Machine-learning estimates, not calculations

With surrogate HSE06, we obtain for the nearest-neighbour configuration of B at a site normally held by Ge and the S-on-Ge substitution in SiGe, ordered as zinc blende (the real alloy is random) a binding energy in the neutral charge state of 1.08 eV.
With ML-estimated HSE06, we obtain for a nearest-neighbor pair of an Y atom occupying an Al site and Ta on the Al site in wurtzite AlN a Fermi-level-dependent binding energy at the valence band's top of -0.01 eV.
With estimated HSE06, we obtain for In at a site normally held by Si and In at a site normally held by Si on neighbouring sites in sinoite (Si2N2O) a binding energy (positive if they attract) (In_Si(-1) + In_Si(0) → In_Si–In_Si(-1)) of 0.23 eV.
Calculations on the Sc-on-Hf substitution immediately neighbouring the B_Hf substitutional defect in polar orthorhombic HfO2 with estimated HSE06 yield a pair binding energy (B_Hf(-1) + Sc_Hf(-1) → B_Hf–Sc_Hf(-2)) of 0.02 eV.
Calculations on a vacancy of Si next to interstitial Co in silicon with estimated HSE06 yield a binding energy (positive if they attract) (Fermi level at mid-gap) of 1.59 eV.
Calculations on vanadium replacing C next to a Mn interstitial defect in beta-SiC with estimated HSE yield an Eb ((vanadium(C)–Mn(i))⁰ from vanadium(C)⁰ + Mn(i)⁰, isolated defects minus complex) of 1.07 eV.
With surrogate HSE06, we obtain for the -1 state of I interstitial in BeO (wurtzite) a diffusion barrier of 1.89 eV.
With estimated r2SCAN, we obtain for migration of interstitial phosphorus in Ge in Fd-3m (diamond-cubic, charge +1) a migration barrier of 0.41 eV.
With ML-HSE06, we obtain for a complex of the Al monovacancy and the Be interstitial at nearest-neighbour separation in rhombohedral perovskite LaAlO3 (remark: shallow levels aren't counted) a +2/+1 transition level relative to the CBM (downward) of 4.74 eV.
Calculations on Ca substituting Zr and migrating via a Zr vacancy in charge state -6 in ZrO2 (tetragonal) with estimated HSE06 yield a migration enthalpy of 2.87 eV.
With estimated HSE06, we obtain for the Ca_In-La_In complex in InGaZnO4 in P2/m (an ordered alloy) an energy released by the reaction Ca_In(0) + La_In(0) → Ca_In–La_In(0) of 0.21 eV.
Calculations on S replacing an As atom beside Li at a Ga site in zinc-blende GaAs in F-43m with ML-estimated HSE06 yield a binding energy (attraction positive) for Li_Ga(-2) + S_As(+1) → Li_Ga–S_As(-1) of 1.18 eV.
Calculations on Ga on Al's site next to Zn on Al's site in θ-Al2O3 with estimated HSE06 yield a stabilization energy of the pair in Ga_Al(0) + Zn_Al(-1) → Ga_Al–Zn_Al(-1) of -0.01 eV.
Calculations on a nearest-neighbor pair of a V_As vacancy and a vacancy on the As site in zinc-blende AlAs with estimated HSE06 yield a binding energy evaluated at the valence band's top of -0.99 eV.
With ML-predicted HSE06, we obtain for N occupying one O site directly beside the Al_Si substitutional defect in α-quartz SiO2 in P3221 a E_B (neutral) of 1.55 eV.
Calculations on a nearest-neighbor pair of a Ga vacancy and As at a Ga site in β-Ga2O3 with ML-estimated HSE06 yield an energy lowering upon pairing, As_Ga(+2) + v_Ga(-3) → As_Ga–v_Ga(-1) of 2.74 eV.
Calculations on Al on Y's site next to interstitial C in bixbyite Y2O3 with ML-estimated HSE06 (remark: shallow levels aren't counted) yield a location of ε(+2/+1) above the valence band edge of 2.99 eV.
Calculations on the nearest-neighbour pair of Ta substituting for Ge and the In-on-Ge substitution in alpha-quartz GeO2 in P3121 with ML-HSE06 yield a pair binding energy (In_Ge(-1) + Ta_Ge(+1) → In_Ge–Ta_Ge(0)) of 0.86 eV.
With ML-predicted HSE06, we obtain for a nearest-neighbor pair of N substituting for O and C in place of one O atom in rock-salt MgO a fixed-charge binding energy for C_O(-2) + N_O(-1) → C_O–N_O(-3) of -0.55 eV.
Calculations on As substituting for Ga paired with an extra H atom between lattice sites at nearest-neighbour distance in wurtzite GaN with ML-predicted HSE06 (remark: shallow levels aren't counted) yield a distance of the +3/+1 level below the conduction band of 1.86 eV.
Calculations on Sn occupying one Zn site immediately neighbouring La substituting for Zn in wurtzite ZnO with surrogate HSE06 (remark: shallow levels aren't counted) yield a +3/+2 thermodynamic level (from VBM) of 1.98 eV.
With ML-predicted r2SCAN, we obtain for S migration by the vacancy mechanism in Sc2O3 in Ia-3 (bixbyite, on O's site, paired with a vacancy of O, charge -2) a long-range migration barrier of 3.41 eV.
With surrogate HSE06, we obtain for the Mn_C substitutional defect in the first coordination shell of substitutional N on the C site in diamond (C) a binding energy (positive if they attract) (Fermi level at the conduction band's bottom) of 2.68 eV.
Calculations on the Al_La substitutional defect and substitutional Te on the O site side by side in hexagonal La2O3 with estimated HSE06 (remark: shallow levels aren't counted) yield an energy of the +6/+4 transition above the valence band top of 0.88 eV.
Calculations on Al on In's site next to interstitial H in cubic InP in F-43m with ML-estimated HSE06 (remark: shallow levels aren't counted) yield a (+1/-1) level measured from the valence band maximum of 1.3 eV.